crystal & symmetry & functional & predicted E$_{gap}$ [eV] \\
\hline
BaGa2O4 & Cc & ML-r2SCAN meta-GGA & 3.65 \\
tetragonal Ra$_{3}$V$_{2}$S$_{8}$ & P4$_{1}$ & ML-r²SCAN+rVV10 & 1.33 \\
monoclinic Li$_{6}$Ca$_{3}$MgAs$_{2}$N$_{8}$ & Pm & ML-r2SCAN meta-GGA & 2.77 \\
La14CaAl & P4/mmm & ML-r2SCAN meta-GGA & 0.00 \\
Ce6PtTiO15 & Fmmm & ML-r2SCAN meta-GGA & 0.92 \\
monoclinic Mn$_{17}$Si$_{2}$C$_{4}$ & P2$_{1}$/m & ML-r2SCAN meta-GGA & 0.00 \\
rhombohedral Ce$_{2}$Cu$_{5}$Zn$_{2}$ & R$\bar{3}$m & ML-r2SCAN meta-GGA & 0.00 \\
triclinic Cs$_{2}$GdZn$_{8}$B$_{2}$P$_{7}$ & P$\bar{1}$ & ML-r²SCAN+rVV10 & 0.37 \\